crystal  symmetry  functional  result
SrTb₄Ir  Immm, orthorhombic  ML-r2SCAN  ωp 2.05 eV
Pd₉Sc₂Au  P4/mmm, tetragonal  ML-r2SCAN  ωp 4.02 eV
Mn₂ZnSe₄  Fd3̄m, cubic  ML-r2SCAN  ωp 2.32 eV
FeRh₆Al  C2/m, monoclinic  ML-r2SCAN  ωp 2.99 eV
YSc₃  Imm2, orthorhombic  ML-r2SCAN  ωp 2.58 eV
TaNbFe₂  P4/mmm, tetragonal  ML-r2SCAN  ωp 5.00 eV
Zr2AuSb3  P-4m2  ML-r2SCAN  ωp 3.99 eV
NaCl-type cerium monotelluride  -  ML-r2SCAN+rVV10, from the Fermi surface  average plasma frequency 3.70 eV
Ba₃Sr₂Al₅Zn₁₅Cu₁₂  Fdd2, orthorhombic  ML-r2SCAN  ωp 3.42 eV
Mg₂TaB₆  P6/mmm, hexagonal  ML-r2SCAN  ωp 4.90 eV
Zr₂Al₁₁CdIn₃W₄  Cmmm, orthorhombic  ML-r2SCAN  ωp 2.92 eV
La₂PdP  Amm2, orthorhombic  ML-r2SCAN  ωp 2.73 eV